# A fitted model's guesses (not first-principles results)

ML-r2SCAN run on K2Y(IO3)5 [Aem2] finished: estimated E_gap = 3.5 eV
ML-r2SCAN run on Pd8Sb2P [C2/m] finished: estimated E_gap = 0.0 eV